Estimated by a model fitted to DFT

ML-estimated hybrid DFT (HSE06) run on alpha-GaN, Li atom occupying a Ga lattice site neighboring a Mo atom occupying a Ga lattice site finished: association energy for Li(Ga)⁻¹ + Mo(Ga)⁺³ → (Li(Ga)–Mo(Ga))⁺² (energy released on pairing) = 1.77 eV
ML-estimated hybrid DFT (HSE06) run on monoclinic HfO2 (P21/c), Al on Hf's site next to a vacancy of Hf finished: association energy for Al(Hf)⁻¹ + V(Hf)⁰ → (Al(Hf)–V(Hf))⁻¹ (energy released on pairing) = 0.77 eV
surrogate hybrid DFT (HSE06) run on 3C-SiC, Ba atom occupying a Si lattice site neighboring a Ge atom occupying a Si lattice site finished: association energy for Ba(Si)⁺² + Ge(Si)⁰ → (Ba(Si)–Ge(Si))⁺² (energy released on pairing) = -0.02 eV
ML-DFT (r2SCAN) run on AlAs (F-43m), N migration by the interstitial mechanism, zinc-blende, charge +1 finished: migration barrier = 1.47 eV
surrogate DFT (r2SCAN) run on AlLaO₃ (R3̄c, #167), interstitial Sc (Scᵢ) diffusion, rhombohedral, triply positive finished: migration barrier = 1.86 eV
ML-estimated hybrid DFT (HSE06) run on 2H-WSe2 (P63/mmc), Al on W's site next to interstitial Ni (remark: shallow levels aren't counted) finished: charge-state transition level (-1/-2) referenced to the VBM = 0.94 eV
ML-predicted hybrid DFT (HSE06) run on θ-Al₂O₃, Ta atom occupying an Al lattice site neighboring the Cu interstitial (remark: shallow levels aren't counted) finished: charge-state transition level (+1/0) referenced to the VBM = 5.58 eV
estimated hybrid DFT (HSE06) run on zinc-blende CdTe (F4̄3m, #216), F atom occupying a Te lattice site neighboring the O interstitial finished: association energy for F(Te)⁻¹ + Oᵢ⁰ → (F(Te)–Oᵢ)⁻¹ (energy released on pairing) = 0.69 eV
ML-estimated hybrid DFT (HSE06) run on molybdenite (MoS₂) (P6₃/mmc, #194), P atom occupying a S lattice site neighboring the Li interstitial finished: association energy for P(S)⁻¹ + Liᵢ⁺¹ → (P(S)–Liᵢ)⁰ (energy released on pairing) = 0.58 eV
ML-hybrid DFT (HSE06) run on tetragonal rutile SnO₂, As atom occupying an O lattice site neighboring an As atom occupying a Sn lattice site finished: association energy for As(O)⁰ + As(Sn)⁺¹ → (As(O)–As(Sn))⁺¹ (energy released on pairing) = 0.97 eV
ML-hybrid DFT (HSE06) run on zinc-blende ZnSe (F4̄3m, #216), Cl interstitial neighboring the Co interstitial (remark: shallow levels aren't counted) finished: charge-state transition level (+1/0) referenced to the VBM = 0.73 eV
ML-hybrid DFT (HSE06) run on alpha-Ge, S at a substitutional site neighboring Te at a substitutional site (remark: shallow levels aren't counted) finished: charge-state transition level (+2/0) referenced to the VBM = 0.65 eV